These notes report only estimates from a machine-learned model of what the named methods would give, not calculations or measurements. Some random noise has been added.

Note on a pair of adjacent defects in tetragonal SrTiO3 comprising the W_i defect and one Te atom in place of a host O atom (remark: all defects neutral): pair binding energy with ML-estimated HSE06 is 0.8 eV.
In the case of ZnSe (F-43m) with an extra Pt atom between lattice sites sitting right next to a single As atom replacing Se (remark: all defects neutral), the pairwise binding energy from ML-estimated HSE06 is 2.4 eV.
Estimated neutral complex binding energy for an extra Ti atom between lattice sites as a nearest neighbour of substitutional P on the O site in HfO2 (P21/c) (ML-estimated HSE06): 3.7 eV.
The ML-estimated HSE06 data give the neutral-state binding energy for the Au interstitial directly beside Al substituting for Ge in quartz-type GeO2 as 2.6 eV.
Entry for Ru at an interstitial site and Ca substituting for Sc in adjacent positions in the bixbyite Sc2O3 lattice: ML-estimated HSE06 binding energy (neutral pair relative to its separate neutral parts, positive if bound) = 4.87 eV.
At the ML-estimated HSE06 level, the association energy (energy released on pairing, with all species neutral) for O substituting for Te next to Ti at an interstitial site in CdTe (F-43m) is 1.9 eV.
For a system consisting of a single Hf atom replacing C and Ru on the C sublattice on neighbouring sites in C, the ML-estimated HSE06 binding energy (neutral pair relative to its separate neutral parts, positive if bound) is about 0.4 eV.
Evaluating the binding energy for one Ti atom adsorbed on the sheet and one La atom in place of a host W atom in adjacent positions in the monolayer WS2 lattice (remark: all defects neutral) with ML-estimated HSE06 gives 2.56 eV.
The ML-estimated HSE06 number for the defect-pair binding energy (all species neutral, positive for attraction) of the Cu interstitial directly beside substitutional H on the O site in MgO is 3.91 eV.
Here the association energy (energy released on pairing, with all species neutral) for the Ti interstitial and the V_Ce defect in adjacent positions in the CeO2 lattice is given by ML-estimated HSE06 as 7.9 eV.
At the ML-estimated HSE06 level, the neutral-pair binding energy for a defect pair in monolayer WSe2 with Cr substituting for W next to the H_Se substitutional defect is 0.8 eV.
The ML-estimated HSE06 result for the defect-pair binding energy (all species neutral, positive for attraction) of the nearest-neighbour configuration of vanadium occupying one Sn site and the N_i defect in litharge-type SnO is about 2.7 eV.
The defect binding energy (pair and separate parts all uncharged, positive means bound) obtained with ML-estimated HSE06 for the first-neighbour pair formed by substitutional Ag on the Zn site and O at an interstitial site in ZnTe is about 0.3 eV.
ML-estimated HSE06 | monolayer MoS2 containing the Ag-on-Mo substitution and an added Zr atom on top of the layer as nearest neighbours | neutral binding energy (referenced to the two isolated neutral defects, positive if pairing is favoured) | 6.1 eV
The ML-estimated HSE06 functional places the pair stabilization energy (energy saved by combining two neutral defects into a neutral complex) for a single As atom replacing Mo paired with an adsorbed O atom at nearest-neighbour distance in monolayer MoS2 at about 0.61 eV.
The neutral complex binding energy for Cr at a site normally held by B immediately neighbouring Si on the As sublattice in zinc-blende BAs, according to ML-estimated HSE06, is 0.23 eV.
For one C atom in place of a host Zr atom paired with the Fe_i defect at nearest-neighbour distance in ZrSiO4 (I41/amd) (remark: all defects neutral), we find the ML-estimated HSE06 defect-pair binding energy to be 3.91 eV.
For a single Fe atom replacing Ga in the first coordination shell of the V_Sb defect in GaSb, the binding energy (energy released when two neutral defects form a neutral pair) expected from ML-estimated HSE06 is 1.26 eV.
